| Formula | Symmetry | Method | Optical dielectric constant (imaginary part, 633 nm) |
|---|---|---|---|
| Sc6Ir2Ga | Immm | ML-r²SCAN | 20 |
| SnSr5 | Cmmm | ML-r²SCAN | 11 |